Machine-learning estimates, not calculations

Calculations on In-site Ta neighboring an interstitial Be atom in bixbyite In2O3 with ML-predicted hybrid DFT (HSE06) yield a binding energy for Ta(In) (q = +2) + Be(i) (q = +2) + 2 e⁻ → (Ta(In)–Be(i)) (q = +2) (positive means attraction) of -0.74 eV.
Calculations on In-site Ba neighboring an interstitial Cl atom in zincblende InP with estimated hybrid DFT (HSE06) yield a binding energy for Ba(In) (q = -1) + Cl(i) (q = -1) → (Ba(In)–Cl(i)) (q = -2) (positive means attraction) of 0.14 eV.
Calculations on an Au substitutional neighboring a Cl substitutional in diamond cubic Si [Fd-3m, #227] with ML-hybrid DFT (HSE06) yield a binding energy for Au(Si) (q = 0) + Cl(Si) (q = +1) → (Au(Si)–Cl(Si)) (q = +1) (positive means attraction) of 2.38 eV.
With ML-predicted hybrid DFT (HSE06), we obtain for Hf-site Mn neighboring an interstitial vanadium atom in ferroelectric orthorhombic HfO2 a binding energy for neutral defects (positive means attraction) of 4.13 eV.
Calculations on As-site Si neighboring B-site Y in cubic AsB with surrogate hybrid DFT (HSE06) yield a binding energy for Si(As) (q = -1) + Y(B) (q = 0) → (Si(As)–Y(B)) (q = -1) (positive means attraction) of -0.05 eV.
Calculations on Be on Ga's site next to La on Ga's site in zinc-blende GaAs [F-43m] with ML-hybrid DFT (HSE06) yield a binding energy for Fermi energy at the conduction band edge (positive means attraction) of 0.21 eV.
With ML-predicted hybrid DFT (HSE06), we obtain for N-site Cl neighboring Ga-site Sn in alpha-GaN a binding energy for Cl(N) (q = 0) + Sn(Ga) (q = +1) → (Cl(N)–Sn(Ga)) (q = +1) (positive means attraction) of 0.42 eV.
Calculations on N-site S neighboring N-site Si in 2H-AlN with ML-predicted hybrid DFT (HSE06) yield a binding energy for Fermi energy at the conduction band edge (positive means attraction) of 0.26 eV.
With surrogate hybrid DFT (HSE06), we obtain for C-site Al neighboring Si-site La in 4H-CSi a binding energy for Al(C) (q = +1) + La(Si) (q = 0) → (Al(C)–La(Si)) (q = +1) (positive means attraction) of 1.93 eV.
With ML-hybrid DFT (HSE06), we obtain for an interstitial K atom neighboring an interstitial Li atom in quartz (O2Si) [P3221, #154] a binding energy for K(i) (q = -1) + Li(i) (q = +1) → (K(i)–Li(i)) (q = 0) (positive means attraction) of 2.09 eV.
Calculations on Ti-site In neighboring an O vacancy in rutile (O2Ti) with ML-estimated hybrid DFT (HSE06) yield a binding energy for neutral defects (positive means attraction) of 3.05 eV.
With surrogate hybrid DFT (HSE06), we obtain for O-site Cl neighboring an interstitial Li atom in beta-Ga2O3 [C2/m, #12] a binding energy for Fermi energy at mid-gap (positive means attraction) of -0.35 eV.
With ML-predicted hybrid DFT (HSE06), we obtain for Al-site Lu neighboring an interstitial N atom in rhombohedral AlLaO3 a binding energy for Lu(Al) (q = 0) + N(i) (q = +2) → (Lu(Al)–N(i)) (q = +2) (positive means attraction) of 0.28 eV.
With estimated hybrid DFT (HSE06), we obtain for Br on O's site next to La on Ge's site in rutile GeO2 [P42/mnm] a binding energy for Br(O) (q = +2) + La(Ge) (q = +1) → (Br(O)–La(Ge)) (q = +3) (positive means attraction) of 0.91 eV.
Calculations on Hf-site La neighboring O-site Te in monoclinic HfZrO4 (hafnium zirconium oxide) [Pc, #7] (ordered alloy) with surrogate hybrid DFT (HSE06) yield a binding energy for La(Hf) (q = -1) + Te(O) (q = +6) → (La(Hf)–Te(O)) (q = +5) (positive means attraction) of 1.49 eV.
Calculations on Cl on Se's site next to interstitial Na in zinc-blende ZnSe [F-43m] with surrogate hybrid DFT (HSE06) yield a binding energy for neutral defects (positive means attraction) of -0.06 eV.
Calculations on Al-site Nb neighboring an O vacancy in theta-Al2O3 with ML-predicted hybrid DFT (HSE06) yield a binding energy for Nb(Al) (q = -1) + V(O) (q = -1) → (Nb(Al)–V(O)) (q = -2) (positive means attraction) of 1.5 eV.
Calculations on an I substitutional neighboring a Si substitutional in Ge-I with ML-hybrid DFT (HSE06) yield a binding energy for I(Ge) (q = +3) + Si(Ge) (q = 0) → (I(Ge)–Si(Ge)) (q = +3) (positive means attraction) of -0.09 eV.
With estimated hybrid DFT (HSE06), we obtain for Ca-site Ti neighboring an interstitial C atom in fluorite CaF2 a binding energy for Ti(Ca) (q = -1) + C(i) (q = -1) → (Ti(Ca)–C(i)) (q = -2) (positive means attraction) of 0.98 eV.
With ML-hybrid DFT (HSE06), we obtain for O-site Cl neighboring a Si vacancy in sinoite (N2OSi2) a binding energy for Cl(O) (q = +1) + V(Si) (q = +1) → (Cl(O)–V(Si)) (q = +2) (positive means attraction) of 2.59 eV.
With ML-hybrid DFT (HSE06), we obtain for Cu on Zn's site next to Mn on Zn's site in wurtzite ZnO [P63mc] a binding energy for neutral defects (positive means attraction) of 0.24 eV.
Calculations on As on N's site next to interstitial O in beta-Si3N4 [P63/m] with surrogate hybrid DFT (HSE06) yield a binding energy for neutral defects (positive means attraction) of 2.02 eV.
With ML-hybrid DFT (HSE06), we obtain for Fe on W's site next to Ta on W's site in 2H-WSe2 [P63/mmc] a binding energy for Fe(W) (q = 0) + Ta(W) (q = -1) + h⁺ → (Fe(W)–Ta(W)) (q = 0) (positive means attraction) of 0.13 eV.
With surrogate hybrid DFT (HSE06), we obtain for Mg-site La neighboring O-site N in cubic MgO (magnesium oxide) [Fm-3m, #225] a binding energy for La(Mg) (q = +1) + N(O) (q = +3) → (La(Mg)–N(O)) (q = +4) (positive means attraction) of -0.84 eV.
Calculations on Ti-site Cu neighboring Sr-site Si in tetragonal O3SrTi with estimated hybrid DFT (HSE06) yield a binding energy for Cu(Ti) (q = +1) + Si(Sr) (q = +2) → (Cu(Ti)–Si(Sr)) (q = +3) (positive means attraction) of 0.49 eV.
Calculations on Zr-site Ti neighboring an interstitial Be atom in m-O2Zr with ML-hybrid DFT (HSE06) yield a binding energy for neutral defects (positive means attraction) of 1.39 eV.
Calculations on Ga-site Be neighboring Ga-site Nb in zincblende GaP with ML-estimated hybrid DFT (HSE06) yield a binding energy for neutral defects (positive means attraction) of 1.5 eV.
With surrogate hybrid DFT (HSE06), we obtain for Sc-site Ba neighboring Sc-site Si in cubic O3Sc2 [Ia-3, #206] a binding energy for Ba(Sc) (q = -1) + Si(Sc) (q = -1) → (Ba(Sc)–Si(Sc)) (q = -2) (positive means attraction) of 0.28 eV.
With surrogate hybrid DFT (HSE06), we obtain for an interstitial H atom neighboring an interstitial N atom in wurtzite BeO [P63mc, #186] a binding energy for H(i) (q = +1) + N(i) (q = +2) → (H(i)–N(i)) (q = +3) (positive means attraction) of -1.17 eV.
Calculations on Fe on Mo's site next to P on Mo's site in 2H-MoS2 [P63/mmc] with ML-hybrid DFT (HSE06) yield a binding energy for Fe(Mo) (q = 0) + P(Mo) (q = -1) → (Fe(Mo)–P(Mo)) (q = -1) (positive means attraction) of -0.05 eV.
With estimated hybrid DFT (HSE06), we obtain for Ge-site O neighboring an interstitial C atom in zincblende GeSi (ordered alloy) a binding energy for O(Ge) (q = +1) + C(i) (q = 0) → (O(Ge)–C(i)) (q = +1) (positive means attraction) of 2.36 eV.
With ML-hybrid DFT (HSE06), we obtain for C on Te's site next to Mn on Zn's site in ZnTe [F-43m] a binding energy for C(Te) (q = -2) + Mn(Zn) (q = -1) → (C(Te)–Mn(Zn)) (q = -3) (positive means attraction) of -0.62 eV.